Estimates, from a fitted model

# ML-estimated isotropic shear modulus [gigapascals]; ML-estimated bulk modulus [gigapascals]; ML-estimated melting temperature T_m [kelvin]
GeMo5Ru2: 110 270 2073
Gd0.47Y0.53: 23 40 1537
Co2HoNaSiS6: 26 51 1332
Ru9O26: 73 110 1157
Ni4Sb7.43Sn4.57: 41 80 938
AlLa3S6 (space group #160): 29 68 1757
Mn3Sb2: 25 43 1185
Fe2Tb3N6: 80 160 1787
Fe0.98Si2Pd0.02: 120 170 1576
Ni3Mg3As6P: 44 100 1127
TlNbK6P4 (space group #62): 11 22 1024
SeF2 (space group #136): 9 17 379
ScC: 100 160 2461
MgSiAsP: 32 75 1502
ZrSb: 54 100 1982
TcH4S4N: 8 14 556
Sr0.34Na0.66Fe2As2: 31 59 1357
V0.08Pt0.92: 75 270 1726
ordered Ta0.5Nb0.5ScO4: 79 190 2187
Zr3SiC2 (space group #194): 120 170 2755
CdNaF3: 23 57 1107
Cr5C2: 150 250 1828
Ge2NdIr2: 65 160 2053
MnFeCr: 80 150 1538